Estimates for ideal, clean interfaces

With estimated r2SCAN+rVV10, we obtain for Cmcm NiB(111) on R-3c AlF3(01-12) (remark: this method failed a lab check: work of separation) a work of separation per unit area of 0.24 J/m2.

With estimated r2SCAN+rVV10, we obtain for the Mg2V2O7(001)/AlSb(110) interface a work of separation per unit area of 0.74 J/m2.

Calculations on the Cu(110)/MgRh2O4(110) interface with estimated r2SCAN+rVV10 (remark: this method failed a lab check: work of separation) yield a work of separation per unit area of 2.85 J/m2.

Calculations on the NbFeSb(110)/MgTe2O5(110) interface with estimated r2SCAN+rVV10 yield a work of separation per unit area of 1.93 J/m2.

With estimated r2SCAN+rVV10, we obtain for the ScB2(0001)/WO3(001) interface (remark: this method failed a lab check: work of separation) a work of separation per unit area of 3.3 J/m2.

Calculations on the bcc W(110)/δ-NbN(100) interface with estimated r2SCAN+rVV10 yield a work of separation per unit area of 3.72 J/m2.

With estimated r2SCAN+rVV10, we obtain for the In(001)/Mo5Si3(110) interface a work of separation per unit area of 2.39 J/m2.

With estimated r2SCAN+rVV10, we obtain for the Ti3SiC2(0001)/Nb5B6(010) interface a work of separation per unit area of 4.78 J/m2.

With estimated r2SCAN+rVV10, we obtain for the Na(110)/CsCuO(100) interface (remark: this method failed a lab check: work of separation) a work of separation per unit area of 0.49 J/m2.

With estimated r2SCAN+rVV10, we obtain for Im-3m Cs(110) on Pnma Ir2Si(010) a work of separation per unit area of 1.29 J/m2.

With estimated r2SCAN+rVV10, we obtain for Pm-3m VIr3(110) on P21/m Bi2In4S9(100) (remark: this method failed a lab check: work of separation) a work of separation per unit area of 1.76 J/m2.

Calculations on Ce(001) deposited on rhombohedral trifluoride-structured AlF3(11−20) with estimated r2SCAN+rVV10 (remark: this method failed a lab check: a work of adhesion's change between two substrates) yield an interface separation energy of 0.93 J/m2.

With estimated r2SCAN+rVV10, we obtain for the LaPb3(100)/Ba2ZnSb2(010) interface (remark: this method failed a lab check: work of separation) a work of separation per unit area of 0.98 J/m2.

With estimated r2SCAN+rVV10, we obtain for the Ti(10-11)/PrB6(111) interface a work of separation per unit area of 3.9 J/m2.

With estimated r2SCAN+rVV10, we obtain for the Ti5Al2C3(0001)/BaCO3(100) interface (remark: this method failed a lab check: work of separation) a work of separation per unit area of 1.53 J/m2.

Calculations on the AlInAs2(001) [zincblende (100)]/rhombohedral BaTiO3(11-20) interface with estimated r2SCAN+rVV10 yield a work of separation per unit area of 0.77 J/m2.